## VH3F6 (P21/c)
ML-HSE06 results
predicted band gap: 3.8 eV

## AlSbCl6 (C2/m)
ML-HSE06 results
predicted band gap: 4.1 eV

## InPbIO6 (P312, trigonal)
ML-HSE06 results
predicted band gap: 3.0 eV

## CoCdNa2F6 (R3, rhombohedral)
ML-HSE06 results
predicted band gap: 4.2 eV

## Cs2Te(O2)4 (P21/c)
ML-G0W0 with spin-orbit coupling results
predicted band gap: 5.0 eV

## Ni2Ag4TePd5Se5 (P-6m2, hexagonal)
ML-HSE06 results
predicted band gap: 0.0 eV

## In2GaBiS6 (C2/c, monoclinic)
ML-HSE06 results
predicted band gap: 2.4 eV

## Sn3Hg15P8Ir6Pt9 (I-4m2, tetragonal)
ML-HSE06 results
predicted band gap: 0.0 eV

## Tl2KCsCl8 (I-4, tetragonal)
ML-HSE06 results
predicted band gap: 3.7 eV

## Sc2Nd2RaO7 (P42/mnm, tetragonal)
ML-HSE06 results
remark: 4f levels left out
predicted band gap: 5.3 eV

## PdCu2Rh3F9 (P-3m1, trigonal)
ML-HSE06 results
predicted band gap: 0.2 eV

## Sn2Ni8Fe2Zr5Si3 (I4/mmm, tetragonal)
ML-HSE06 results
predicted band gap: 0.0 eV

## Pd7K7Cs8BrF46 (P-1, triclinic)
ML-HSE06 results
predicted band gap: 2.5 eV

## FeSrO4 (I41/amd, tetragonal)
ML-HSE06 results
predicted band gap: 3.0 eV

## Np3ScCs4S8 (Pmna, orthorhombic)
ML-HSE06 results
predicted band gap: 1.2 eV

## LiNiCrF6 (P312)
ML-HSE06 results
predicted band gap: 5.6 eV